Surrogate-model predictions

Within estimated DFT-HSE06, Ge on C's site next to interstitial Mn in C [Fd-3m] is found to have a binding energy E_b (positive means attraction) for Ge_C× + Mn_i•• -> (Ge_C-Mn_i)•• of 0.3 eV.
Within ML-DFT-HSE06, V_B–Sr_B in h-boron nitride [P63/mmc, no. 194] is found to have a binding energy E_b (positive means attraction) for neutral defects of 5.17 eV.
Within ML-estimated DFT-r2SCAN, Zr_i diffusion in 4H-silicon carbide (q = +2) is found to have a migration barrier of 2.52 eV.
Within ML-predicted DFT-HSE06, interstitial N next to interstitial vanadium (V, which isn't a vacancy) in wurtzite GaN [P63mc] is found to have a binding energy E_b (positive means attraction) for neutral defects of 2.58 eV.
Within ML-predicted DFT-HSE06, Na on Hf's site next to Re on Zr's site in HfZrO4 [Pc] (an ordered alloy) is found to have a binding energy E_b (positive means attraction) for Na_Hf′′′ + Re_Zr• -> (Na_Hf-Re_Zr)′′ of 0.7 eV.
Within estimated DFT-HSE06, Zr_Al–Li_Al in alpha-alumina [R-3c, no. 167] is found to have a binding energy E_b (positive means attraction) for n-type limit, E_F = E_c of -0.41 eV.
Within ML-predicted DFT-HSE06, Ta_Si–C_Si in beta-silicon nitride [P63/m, no. 176] (remark: shallow levels aren't counted) is found to have a charge-state transition level (0/+) under the CBM of 2.65 eV.
Zr_i diffusion in zinc-blende boron arsenide (q = +2) was studied in estimated DFT-r2SCAN, where its migration barrier equals 2.47 eV.
Within estimated DFT-HSE06, Ta_Sn–Si_O in cassiterite (tin dioxide) (remark: shallow levels aren't counted) is found to have a charge-state transition level (3+/5+) under the CBM of 1.59 eV.
Within surrogate DFT-HSE06, diffusion of phosphorus-site sulfur via phosphorus vacancies in indium phosphide (q = -2) is found to have a migration barrier of 2.3 eV.
Within ML-DFT-r2SCAN, Co migration by the interstitial mechanism in ZnO [P63mc] (wurtzite, charge +3) is found to have a migration barrier of 1.29 eV.
Within ML-predicted DFT-HSE06, Fe_i–C_N in aluminum nitride is found to have a binding energy E_b (positive means attraction) for C_N× + Fe_i• -> (C_N-Fe_i)• of 1.86 eV.
Within surrogate DFT-HSE06, W_Hf–C_O in monoclinic hafnium oxide (remark: shallow levels aren't counted) is found to have a charge-state transition level (4+/6+) referenced to the VBM of 2.02 eV.
Within ML-estimated DFT-HSE06, Fe_i diffusion in anatase titanium dioxide (q = +2) is found to have a migration barrier of 0.85 eV.
Zn_Zr–Ni_Zr in baddeleyite (zirconia) was studied in ML-DFT-HSE06, where its binding energy E_b (positive means attraction) for Ni_Zr× + Zn_Zr′ -> (Ni_Zr-Zn_Zr)′ equals 0.85 eV.
Within ML-predicted DFT-HSE06, Ar_i diffusion in bixbyite yttrium oxide (q = 0) is found to have a migration barrier of 1.68 eV.
Within estimated DFT-r2SCAN, diffusion of scandium-site rhenium via scandium vacancies in bixbyite scandium oxide (q = -3) is found to have a migration barrier of 2.81 eV.
C on O's site next to interstitial Be in wurtzite BeO [P63mc] was studied in ML-DFT-HSE06 (remark: shallow levels aren't counted), where its charge-state transition level (0/+) referenced to the VBM equals 3.45 eV.
Within surrogate DFT-HSE06, C on O's site next to Sr on Si's site in alpha-quartz SiO2 [P3221] is found to have a binding energy E_b (positive means attraction) for C_O′′ + Sr_Si′′ -> (C_O-Sr_Si)′′′′ of -2.41 eV.
Within ML-predicted DFT-HSE06, Ni_i–Sb_Ge in germanium is found to have a binding energy E_b (positive means attraction) for neutral defects of -0.07 eV.
H_i–Co_i in rhombohedral lanthanum aluminate was studied in ML-estimated DFT-HSE06 (remark: shallow levels aren't counted), where its charge-state transition level (3+/4+) referenced to the VBM equals 0.96 eV.
The complex formed by the vanadium interstitial and the nickel interstitial in silicon was studied in ML-predicted DFT-HSE06, where its binding energy E_b (positive means attraction) for E_F = E_v + E_g/2 equals 0.33 eV.
Re_Ga–La_In in IGZO [P2/m, no. 10] (ordered arrangement of the alloy atoms) was studied in ML-estimated DFT-HSE06, where its binding energy E_b (positive means attraction) for La_In× + Re_Ga•• -> (La_In-Re_Ga)•• equals 0.14 eV.
H_i–P_La in hexagonal lanthanum oxide was studied in ML-DFT-HSE06 (remark: shallow levels aren't counted), where its charge-state transition level (-/+) referenced to the VBM equals 4.05 eV.
Ca on In's site next to a vacancy of In in bixbyite In2O3 [Ia-3] was studied in surrogate DFT-HSE06 (remark: shallow levels aren't counted), where its charge-state transition level (+/2+) referenced to the VBM equals 0.38 eV.
Within estimated DFT-r2SCAN, Mo_i diffusion in aluminum arsenide (q = 0) is found to have a migration barrier of 1.52 eV.
Be_i–W_Mo in 2H-molybdenum disulfide was studied in estimated DFT-HSE06 (remark: shallow levels aren't counted), where its charge-state transition level (+/2+) referenced to the VBM equals 0.86 eV.
O_i–B_Ga in beta-gallium oxide was studied in ML-predicted DFT-HSE06, where its binding energy E_b (positive means attraction) for B_Ga× + O_i• -> (B_Ga-O_i)• equals 0.93 eV.